{"formula": "MgHfSb2O8", "sg": "Immm, No. 71", "case": "at 300 K", "xc": "ML-r2SCAN meta-GGA", "isotope-pure lattice thermal conductivity (LTC) [W/m-K]": 19.9}
{"formula": "Ca2BiInO6", "sg": "P21/c", "case": "at 300 K", "xc": "ML-r2SCAN meta-GGA", "isotope-pure lattice thermal conductivity (LTC) [W/m-K]": 3.23}
{"formula": "ZnTlWI6", "sg": "P312", "case": "at 300 K", "xc": "ML-r2SCAN+U", "isotope-pure lattice thermal conductivity (LTC) [W/m-K]": 0.35}
{"formula": "TaNbSiTe4", "sg": "P21, No. 4", "case": "at 300 K", "xc": "ML-r2SCAN+rVV10", "isotope-pure lattice thermal conductivity (LTC) [W/m-K]": 12.6}
{"formula": "SnB2O4", "sg": "R-3, No. 148", "case": "temperature: 300", "xc": "ML-r2SCAN meta-GGA", "directionally averaged lattice thermal conductivity κl at 300 K for a monoisotopic composition (Peierls–Boltzmann equation, r2SCAN) [W/m-K]": 4.0}
{"formula": "Zn3(BO3)As", "sg": "P63/mmc, No. 194", "xc": "ML-r2SCAN+rVV10", "directionally averaged lattice thermal conductivity κl at 300 K for a monoisotopic composition (Peierls–Boltzmann equation, r2SCAN) [W/m-K]": 5.8}
{"formula": "Li2Nb2SeS3", "sg": "C2, No. 5", "case": "at 300 K", "xc": "ML-r2SCAN+rVV10", "isotope-pure lattice thermal conductivity (LTC) [W/m-K]": 9.8}
{"formula": "KBa2YBi2O9", "sg": "P21, No. 4", "case": "at 300 K", "xc": "ML-r2SCAN meta-GGA", "isotope-pure lattice thermal conductivity (LTC) [W/m-K]": 1.74}
{"formula": "Ba2SiO4", "sg": "Pnma, No. 62", "case": "at 300 K", "xc": "ML-r2SCAN meta-GGA", "isotope-pure lattice thermal conductivity (LTC) [W/m-K]": 1.18}
{"formula": "K3LaBi2O6", "sg": "P21/c, No. 14", "case": "at 300 K", "xc": "ML-r2SCAN meta-GGA", "isotope-pure lattice thermal conductivity (LTC) [W/m-K]": 1.34}
{"formula": "C22H30O6S2", "sg": "P-1, No. 2", "case": "temperature: 300", "xc": "ML-r2SCAN meta-GGA", "directionally averaged lattice thermal conductivity κl at 300 K for a monoisotopic composition (Peierls–Boltzmann equation, r2SCAN) [W/m-K]": 1.45}
{"formula": "Na2LiScF6", "sg": "P1, No. 1", "case": "at 300 K", "xc": "ML-r2SCAN meta-GGA", "isotope-pure lattice thermal conductivity (LTC) [W/m-K]": 1.59}
{"formula": "Sr2VMoO6", "sg": "Fmm2, No. 42", "case": "at 300 K", "xc": "ML-r2SCAN+U", "isotope-pure lattice thermal conductivity (LTC) [W/m-K]": 4.8}
{"formula": "Y3ONS2", "sg": "C2/m, No. 12", "case": "at 300 K", "xc": "ML-r2SCAN meta-GGA", "isotope-pure lattice thermal conductivity (LTC) [W/m-K]": 7.8}
{"formula": "CuCaP4O12", "sg": "C2/c", "case": "at 300 K", "xc": "ML-r2SCAN meta-GGA", "isotope-pure lattice thermal conductivity (LTC) [W/m-K]": 1.42}
{"formula": "Rb2InVS4", "sg": "Fddd, No. 70", "case": "at 300 K", "xc": "ML-r2SCAN+rVV10", "isotope-pure lattice thermal conductivity (LTC) [W/m-K]": 0.65}